Estimated by a model fitted to DFT

At the ML-predicted r²SCAN+rVV10 level, LaRh(111)/Gd$_2$BiO$_2$(001) shows a work of interfacial separation of 2.12 J/m^2.
At the ML-predicted r²SCAN+rVV10 level, Pbcn V2C(110) on I4/mmm NbGa3(101) shows a work of interfacial separation of 4.52 J/m^2.